# Surrogate-model predictions for known or invented materials (not first-principles results)

With ML-r²SCAN with HSE06 band edges, we obtain for MgGa2 on SiGe(001) (remark: this method failed a lab check) an n-SBH of 0.6 eV.